Properties predicted by machine learning for materials that may not exist (not simulated directly).

[ML-r2SCAN] tetragonal SrRhSn5 (1 0 1) surface [P4/mmm]: work function = 3.32 eV
[ML-r2SCAN] orthorhombic V2NiBe2Si (0 1 0) surface [Cmcm]: work function = 4.64 eV
[ML-r2SCAN] Zr2Ag3Al2 [Cmmm], (010) surface: work function = 4.20 eV
[ML-r2SCAN] trigonal Y6Ru5 (0001) surface [P-31m]: work function = 2.98 eV